This document contains no calculations or measurements, only machine-learned estimates of what each named method would give. Some random noise has been added.

Estimated HSE06 | SiGe, ordered as zinc blende (the real alloy is random) containing an interstitial Cr atom and substitutional Cd on the Si site as nearest neighbours | association energy (energy released on pairing, with all species neutral) | 1.9 eV
Question: For the S_Ge substitutional defect as a nearest neighbour of Se substituting for Ge in germanium, what is the pair binding energy (energy of the isolated neutral defects minus that of the neutral pair) in estimated HSE06? Answer: 1.9 eV.
Method: estimated HSE06; property: pairwise binding energy; structure: the W-on-Si substitution next to a single Au interstitial in SiGe, ordered as zinc blende (the real alloy is random) (remark: all defects neutral); value: 3.5 eV.
The entry for a cluster of three S substituted next to a vacancy in silicon after capturing interstitial Ag (remark: all defects neutral) records the estimated HSE06 binding energy of the added interstitial as 2.88 eV.
Method: estimated HSE06; property: overall cluster binding energy (all species neutral, positive when more stable than the fully separated parts); structure: a dopant-vacancy complex of composition Sb2SiV in Ge (Fd-3m); value: 3.1 eV.
In this work, the binding energy (drop in energy from two distant neutral defects to one neutral pair) for the nearest-neighbour pair of the H_i defect and a substitutional Ti atom in Ge at the estimated HSE06 level is 1.2 eV.
The estimated HSE06 defect-pair binding energy for an extra Nb atom between lattice sites next to the Na-on-Ge substitution in SiGe, ordered as zinc blende (the real alloy is random) (remark: all defects neutral) is 2.71 eV.
For the complex formed when the Ru_i defect joins the Ge3V complex in Si, the estimated HSE06 sequential binding energy (energy with which the preformed neutral cluster holds one further neutral interstitial) is about 4.1 eV.
System: Si (Fd-3m) with the H_i defect sitting right next to Cr on the Si sublattice (remark: all defects neutral); functional: estimated HSE06; binding energy: 1.9 eV.
Applied to a monovacancy with one B and two Be substituted in its first shell in Si (Fd-3m), estimated HSE06 gives the total neutral-cluster binding energy as about 3.45 eV.
Method: estimated HSE06; property: pair stabilization energy (energy saved by combining two neutral defects into a neutral complex); structure: a complex of an interstitial N atom and the Fe_i defect at nearest-neighbour separation in germanium; value: about 2.1 eV.
In this work, the cluster binding energy (isolated neutral vacancy and dopants minus the neutral cluster) for a vacancy with two Mg and two Se on neighbouring lattice sites in Ge at the estimated HSE06 level is 6.4 eV.
